According to ML-DFT (r2SCAN), SrBaLaBiO6 in Pc has an estimated smallest direct gap including spin–orbit coupling (SOC) of 3.00 eV.
According to ML-DFT (r2SCAN), Ba2CaF6 in Immm (for T = 300 K) has a percent of lattice heat conduction due to interband phonon tunneling of 12.7.
According to ML-DFT (r2SCAN), Zn3Au3Nb2 in Pmmm has a longitudinal sound velocity of 4.14 km s⁻¹.
According to ML-r2SCAN+U shifted to the HSE06 gap, Ca3Mg2Ta6V4O22 in Pmmn has an α at 589 nm (direct transitions only) of 2.4 per μm.